Please note that all values here are machine-learned estimates of the indicated method's results, not actual calculations or measurements. Some random noise has been added.

This section concerns substitutional Ga at an interface site in the TiSi (FeB type)/SiGe(001) stack (remark: an idealized interface), whose minimum segregation energy (interface minus semiconductor interior, at the most favourable site) in estimated r2SCAN is -0.51 eV.
In the estimated r2SCAN description of the amorphous ZrO1.71N0.19/SiGe3(001) heterointerface hosting a single Sc interstitial (remark: an idealized interface; a learned potential made the glass), the interface segregation energy (lowest-energy interface site minus semiconductor bulk site) is about -3.8 eV.
According to estimated r2SCAN, the segregation energy (minimum dopant energy over interface sites minus its energy within the semiconductor) for the Zr interstitial placed at the Cr3Si-on-Si(001) interface (remark: an idealized interface) equals about -2.4 eV.
Using estimated r2SCAN, we find that the interfacial segregation energy for Te occupying one Si site at the boundary between SiGe(001) and a film of La (fcc) (remark: an idealized interface) is -2.7 eV.
